According to ML-DFT (r2SCAN), AlNbGe2As2 (space group #13) has a R(550 nm) of 47.5 %.
According to ML-r2SCAN+rVV10 and r2SCAN, AgCd2AlSe4 (space group #121) has a largest longitudinal piezoelectric stress constant of 0.28 C m⁻².